Estimates for ideal, clean interfaces

When rhombohedral Zr3O (10-11) on L12 ScRh3 (110) is calculated with surrogate r2SCAN+rVV10, the work of separation is 4.8 J m⁻².
We ran surrogate r2SCAN+rVV10 on hexagonal Mg (10-11) on cubic MgAl2O4 (110) (remark: this method failed a lab check: work of separation) and found that its work of separation is 1.3 J m⁻².
When tetragonal SrHCl (001) on triclinic Nb2Se9 (001) is calculated with surrogate r2SCAN+rVV10, the work of separation is 0.3 J m⁻².
When cubic Ti2C (100) on NaCl-type TbAs (100) is calculated with surrogate r2SCAN+rVV10, the work of separation is 2.3 J m⁻².
When R-3 CaSnO3(01-12) on I-4 InPS4(100) is calculated with surrogate r2SCAN+rVV10, the work of separation is 0.4 J m⁻².
When C2/c CaGa4O7(100) on P21 Te2O5(001) is calculated with surrogate r2SCAN+rVV10, the work of separation is 1.1 J m⁻².
When body-centered cubic Mo (110) on tetragonal Mo2N (101) is calculated with surrogate r2SCAN+rVV10, the work of separation is 5 J m⁻².
When orthorhombic Ti6Ge5 (010) on cubic Cu3VS4 (110) is calculated with surrogate r2SCAN+rVV10 (remark: this method failed a lab check: work of separation), the work of separation is 2.5 J m⁻².
When tetragonal TiAl (110) on MgCu2-type YNi2 (110) is calculated with surrogate r2SCAN+rVV10, the work of separation is 3.5 J m⁻².
We ran surrogate r2SCAN+rVV10 on MgCu2-type ZrW2 (110) on cubic Cu3TaS4 (110) (remark: this method failed a lab check: work of separation) and found that its work of separation is 3.1 J m⁻².
We ran surrogate r2SCAN+rVV10 on cubic LaSe (100) on tetragonal Ni2B (101) and found that its work of separation is 2.3 J m⁻².
We ran surrogate r2SCAN+rVV10 on tetragonal TiAl3 (001) on B2 NdZn (110) and found that its work of separation is 2.5 J m⁻².